Rough figures, taken from calculations and perturbed at random

- monoclinic ZrO2, first-neighbour pair formed by a single C atom replacing O and a single Hf atom replacing Zr: approximate HSE06 (remark: the host may rearrange around C_O(+4)) complex binding energy, C_O(+4) + Hf_Zr(0) → C_O–Hf_Zr(+4) 0.02 eV
- ferroelectric orthorhombic HfO2, Zr_Hf substitution beside Mg at a Hf site: approximate HSE06 (remark: the host may rearrange around Mg_Hf(0)) stabilization energy of the pair in Mg_Hf(0) + Zr_Hf(0) → Mg_Hf–Zr_Hf(0) 1.32 eV
- romarchite (SnO), Y on Sn's site next to interstitial H: approximate HSE06 complex binding energy for total charge 0 1.81 eV
- θ-Al2O3, nearest-neighbour configuration of N on the O sublattice and the Mg_Al substitutional defect: approximate HSE06 charge-conserving binding energy for Mg_Al(0) + N_O(+2) → Mg_Al–N_O(+2) 1.39 eV
- crystalline InGaZnO4, with Ga and Zn ordered in rows, missing indium atom beside zinc on the gallium site: approximate HSE06 (remark: Zn_Ga–v_In(0) can rearrange into a lower defect; the host may rearrange around Zn_Ga–v_In(0); Zn_Ga–v_In can rearrange into a lower defect; the host may rearrange around v_In(0)) neutral-state association energy 0.6 eV
- bixbyite In2O3, F-on-O substitution in the first coordination shell of N at a site normally held by O: approximate HSE06 transition level below conduction band (+3/+2) 1.71 eV
- beta-Ga2O3 (space group C2/m), Ti-on-Ga substitution next to substitutional Zn on the Ga site: approximate HSE06 0/-1 level below the conduction band minimum 0.7 eV
- zinc-blende BN, nearest-neighbor pair of a H_i interstitial and a vacant B site: approximate HSE06 (remark: v_B(-3) may not be converged) energy released by the reaction v_B(-3) + H_i(+1) → v_B–H_i(-2) 7.3 eV
- silicon, In on Si's site next to interstitial C: approximate HSE06 thermodynamic 0/-1 level above the valence band 0.71 eV
- wurtzite AlN, Si_Al substitution paired with a zirconium atom occupying an aluminum site: approximate HSE06 binding energy (positive if they attract) (Si_Al(+1) + Zr_Al(-1) → Si_Al–Zr_Al(0)) 0.88 eV
- SiGe, Zn_int^+2, ordered zinc-blende: approximate r2SCAN migration barrier (in all three dimensions) 0.07 eV
- 4H-SiC (space group P63mc), one Ge atom in place of a host Si atom in the first coordination shell of the Ga_Si substitutional defect: approximate HSE06 ε(0/-1) − E_V -0.1 eV
- α-quartz SiO2, Zr occupying one Si site as a nearest neighbour of Ga substituting for Si: approximate HSE06 distance of the 0/-1 level below the conduction band 6.19 eV
- Hf0.5Zr0.5O2 in hafnia's polar orthorhombic form, with Hf and Zr in alternate (001) planes, single F atom replacing O with W at a site normally held by Hf as its nearest neighbour: approximate HSE06 (remark: some electrons of F_O–W_Hf(-5) may be the host's own; F_O–W_Hf(-5) may not be converged; some electrons of W_Hf(-4) may be the host's own) binding energy (positive if they attract) (F_O(-1) + W_Hf(-4) → F_O–W_Hf(-5)) 0.9 eV
- HfSiO4, +1 state of diffusing Na interstitials, zircon-type: approximate r2SCAN migration barrier (along [0 0 1]) 0.19 eV
- zinc-blende InP, Se_P substitutional defect directly beside a vacancy left by a missing In atom: approximate HSE06 (remark: Se_P–v_In can rearrange into a lower defect; v_In can rearrange into a lower defect) energy released by the reaction Se_P(+1) + v_In(-3) → Se_P–v_In(-2) 1.18 eV
- wurtzite GaN, nearest-neighbor pair of an extra, interstitial N atom and substitutional Mn on the Ga sublattice: approximate HSE06 binding energy (positive if they attract) (Mn_Ga(-1) + N_i(+1) → Mn_Ga–N_i(0)) 1.99 eV
- rutile SnO2, complex of Ta on the Sn site and a vacancy on the Sn site: approximate HSE06 (remark: Ta_Sn–v_Sn(+1) can rearrange into a lower defect; the host may rearrange around Ta_Sn–v_Sn(+1); the host may rearrange around Ta_Sn–v_Sn(0); Ta_Sn–v_Sn can rearrange into a lower defect) thermodynamic charge transition level (+1/0) from the valence band 1.26 eV
- SrTiO3, mobile interstitial N carrying total charge -1, tetragonal: approximate HSE06 hopping barrier for long-range diffusion (in all three dimensions) 1.3 eV
- MgO (space group Fm-3m), nearest-neighbour pair of the H interstitial and one Ti atom in place of a host Mg atom: approximate HSE06 defect-pair binding energy for Ti_Mg(+1) + H_i(+1) → Ti_Mg–H_i(+2) -0.9 eV
- zinc-blende GaAs, Ga-on-As substitution and Se substituting for As side by side: approximate HSE06 (remark: at or just beyond a band edge in HSE06) thermodynamic charge transition level (+2/+1) from the valence band 0.24 eV
- AlAs (space group F-43m), interstitial copper diffusion, zinc-blende, charge +1: approximate HSE06 hopping barrier for long-range diffusion (in all three dimensions) 0.07 eV
- beta-Si3N4 (space group P63/m), C_Si-O_N pair: approximate HSE06 ε(0/-1) referenced to the valence band edge 3.71 eV
- diamond, +3 state of Al on interstitial sites: approximate HSE06 diffusion barrier (in all three dimensions) 1.97 eV